At the ML model of a learned potential level, amorphous Sb16Ge17Si25Se42 shows a mass density (ρ) of 4.14 g/cm³.